Machine-learning estimates, not calculations

tetragonal Hf2Ge(101) deposited on hexagonal Sr(10-11); estimated r2SCAN+rVV10; work of separation 1.41 J m⁻²